# Neural-network predictions for possibly hypothetical materials (not simulated directly)

With ML-HSE, we obtain for the (102) facet of MoCu<sub>2</sub>(SeO<sub>3</sub>)<sub>2</sub>F<sub>2</sub> (P2<sub>1</sub>) (from the bulk band edges) an E<sub>vac</sub> − E<sub>VBM</sub> of 7.32 eV. Calculations on the (110) facet of Ca<sub>4</sub>Lu<sub>3</sub>AlGa<sub>8</sub>N<sub>12</sub>O<sub>4</sub> (P1) (from the bulk band edges) with ML-r²SCAN yield an E<sub>vac</sub> − E<sub>VBM</sub> of 4.47 eV. Calculations on the (010) facet of CsMgBeF<sub>5</sub> (P2/c) (from the bulk band edges) with ML-HSE yield an E<sub>vac</sub> − E<sub>VBM</sub> of 9.62 eV. With ML-r²SCAN+U, we obtain for the (001) facet of Ba(IO<sub>3</sub>)<sub>2</sub> (C2/c) (from the bulk band edges) an E<sub>vac</sub> − E<sub>VBM</sub> of 6.41 eV. With ML-r²SCAN+U, we obtain for the (112) surface of Li19LaMn4WO18 (P-1) (from the bulk band edges) an E<sub>vac</sub> − E<sub>VBM</sub> of 3.06 eV. Calculations on the (10-10) facet of Sc<sub>2</sub>O<sub>2</sub>S (P-3m1) (from the bulk band edges) with ML-r²SCAN yield an E<sub>vac</sub> − E<sub>VBM</sub> of 6.39 eV. Calculations on the (0001) facet of Bi<sub>4</sub>Ti<sub>3</sub>O<sub>12</sub> (R-3) (from the bulk band edges) with ML-HSE yield an E<sub>vac</sub> − E<sub>VBM</sub> of 5.89 eV. Calculations on the (001) facet of ZnIn<sub>2</sub>P<sub>2</sub>Te (P2<sub>1</sub>) (from the bulk band edges) with ML-r²SCAN yield an E<sub>vac</sub> − E<sub>VBM</sub> of 5.18 eV.